Estimates, from a fitted model

Likewise, CoMnSnTa (#216) possesses an ML-estimated lattice constant a of 7.91 Å.
Likewise, AgCuHgS4Si possesses an ML-estimated fundamental gap of 1.40 eV.
Likewise, TbZr4 possesses an ML-estimated bulk modulus K of 80 GPa.